ML estimates for possibly hypothetical materials (not first-principles results)

Calculations on orthorhombic SrGeBi2 (space group #63) with ML-r2SCAN yield an estimated energy gap of 0.00 eV. Calculations on AlLu on amorphous HfO2 with ML-r2SCAN (remark: a learned potential made the glass; this method failed a lab check) yield a Φ_m,eff of 3.35 eV. With ML-r²SCAN+rVV10, we obtain for a cubic CaF2(111)/cubic ZrIr3(100) stack (remark: this method failed a lab check) a separation work of 1.07 J/m². With an ML model of a dielectric-dependent hybrid + spin-orbit coupling, we obtain for the KNbO3/AgNbO3 heterojunction, (001) orientation, at the in-plane lattice constant of LaScO3 (remark: this method failed a lab check) a VBM of KNbO3 relative to AgNbO3 of -0.52 eV. With ML-r2SCAN, we obtain for cubic ZnSc2S4 (space group #227) an optical permittivity ε_opt of 6.81. Calculations on LiWSbO6 (space group R3) with ML-r2SCAN yield a total (electronic + ionic) dielectric constant of 26.2. With ML-HSE06 on a learned potential's paths, we obtain for Fr diffusion via vacancies in orthorhombic FrBF4 (space group #62) (ion charge: 1, path: the easiest) an activation barrier for hopping of 0.54 eV. Calculations on the amorphous Be0.6La0.4O1.03N0.11/MoS2 monolayer insulator-semiconductor interface with ML-r²SCAN with hybrid band edges (remark: a learned potential made the glass; this method failed a lab check) yield a CBM of Be0.6La0.4O1.03N0.11 relative to MoS2 of 3.44 eV. Calculations on triclinic Hg8Cd7MgSe8S8 (space group #1) with ML-r2SCAN yield an estimated energy gap of 0.42 eV. With ML-r2SCAN, we obtain for orthorhombic In2Ca5 (space group #72) a bulk modulus B of 28.3 GPa. With ML-r²SCAN+rVV10 with HSE06 band edges, we obtain for a Ge monovacancy in rhombohedral Ca3GeSe3S (space group #160) (at the chemical potential limit most favorable to the defect) (remark: further charges may be stable) a formation energy with the Fermi level at midgap of -0.07 eV. With ML-r²SCAN+rVV10 with HSE06 band edges, we obtain for the trigonal CaMg2Sb2(0001)/monoclinic Ca3WO6(10-1) heterojunction a VBM of CaMg2Sb2 relative to Ca3WO6 of 3.90 eV. Calculations on Al(111) on C(110) (diamond structure) with ML-r²SCAN+rVV10 (remark: this method failed a lab check) yield an ideal work of separation (W_sep) of 3.85 J/m². With ML-r2SCAN, we obtain for melt-quenched amorphous Y2O3-SiO2-La2O3 (31.7 mol% Y2O3 and 6.2 mol% La2O3, balance SiO2) (remark: a learned potential made the glass) a ΔE_f of -3.43 eV/atom. With ML-r2SCAN, we obtain for amorphous Co68Nb27N5 (remark: a learned potential made the glass) a mass per unit volume of 8.78 g/cm^3. Calculations on rhombohedral Au2Pd11FeScZr (space group #166) with ML-r2SCAN yield a rigidity modulus of 59 GPa.